To the reader: each result here is what a machine-learned model estimates the named functional would give, not a calculation or measurement. Some random noise has been added.

ML-HSE06 | C containing Ba at a site normally held by C and the S_C substitutional defect as nearest neighbours | neutral-state binding energy | 2.6 eV
For F at a site normally held by O immediately neighbouring an interstitial O atom in CeO2, the ML-HSE06 pair stabilization energy (energy saved by combining two neutral defects into a neutral complex) is 2.0 eV.
Checked the ML-HSE06 binding energy (cost of moving the two defects far apart, all species neutral) for an extra Nb atom between lattice sites and N occupying one O site in adjacent positions in the Al2O3 (C2/m) lattice and got 5.32 eV.
For reference, the ML-HSE06 complex binding energy (sum of the two neutral formation energies minus that of the neutral pair) for substitutional Sc on the Mo site and H substituting for Se side by side in monolayer MoSe2 is 1.0 eV.
According to ML-HSE06, the association energy (energy released on pairing, with all species neutral) for the centre in zinc-blende AlAs resulting from the capture of S at an interstitial site by the As monovacancy equals 5.9 eV.
Based on ML-HSE06, the neutral-pair binding energy (positive when the pair is more stable than its separate neutral parts) for In0.5Ga0.5As, with In and Ga in alternate (001) planes (the real alloy is mostly random) containing substitutional Nb on the In site and the Si_Ga substitutional defect as nearest neighbours is estimated at 0.4 eV.
Turning to the 1NN complex of the Cu interstitial with N on the P sublattice in GaP (F-43m), the ML-HSE06 pair binding energy (neutral charge states, negative if unbound) amounts to 0.9 eV.
The ML-HSE06 result for the binding energy (cost of moving the two defects far apart, all species neutral) of a complex of one S atom in an interstitial position and one Y atom in place of a host In atom at nearest-neighbour separation in In2O3 is 0.6 eV.
For the pairwise binding energy of substitutional As on the O site and one Te atom in place of a host O atom side by side in monoclinic HfO2 (remark: all defects neutral), ML-HSE06 yields 1.4 eV.
The complex binding energy (sum of the two neutral formation energies minus that of the neutral pair) obtained with ML-HSE06 for a single Au atom replacing Si adjacent to an extra O atom between lattice sites in ZrSiO4 is about 1.3 eV.
With exchange and correlation described by ML-HSE06, the neutral-state binding energy for a single vanadium adatom and one Li atom adsorbed on the sheet on neighbouring sites in monolayer WS2 is about 0.99 eV.
Here the defect-pair binding energy for a vacancy on the O sublattice as a nearest neighbour of one Nb atom in place of a host Ti atom in anatase TiO2 (remark: all defects neutral) is given by ML-HSE06 as -0.3 eV.
ML-HSE06 | the 1NN complex of Hf on the Zn sublattice with the Ru_i defect in ZnO | binding energy (energy released when two neutral defects form a neutral pair) | 0.6 eV
Within ML-HSE06, the binding energy (drop in energy from two distant neutral defects to one neutral pair) for polar orthorhombic HfO2 containing substitutional Te on the O site and a single Zr interstitial as nearest neighbours comes to about 0.5 eV.
